Estimated by a model fitted to DFT

## TaS2 (0001)/ZnF2 (101) interface
estimated r2SCAN+rVV10 results
remark: this method failed a lab check: work of separation
work of separation: 0.28 J/m²

## P63/mmc AlTi4N3(0001) on R-3m Bi2Se3(0001)
estimated r2SCAN+rVV10 results
remark: this method failed a lab check: work of separation
work of separation: 3.08 J/m²

## BiOI (001)/cubic ZnS (110) interface
estimated r2SCAN+rVV10 results
work of separation: 0.18 J/m²

## ThRh3 (111)/Ti2GaN (0001) interface
estimated r2SCAN+rVV10 results
work of separation: 5.17 J/m²

## CuAu(101) on Li2O(111) (antifluorite structure)
estimated r2SCAN+rVV10 results
remark: this method failed a lab check: a work of adhesion's change between two substrates
work of separation: 0.68 J/m²

## TiO2 (101) [I41/amd]/K3P (10-10) interface
estimated r2SCAN+rVV10 results
work of separation: 0.69 J/m²

## LaRu2 (110)/BiFeO3 (11-20) interface
estimated r2SCAN+rVV10 results
remark: this method failed a lab check: work of separation
work of separation: 3.16 J/m²

## TmOI (001)/Cu2CdSiS4 (010) interface
estimated r2SCAN+rVV10 results
work of separation: 0.23 J/m²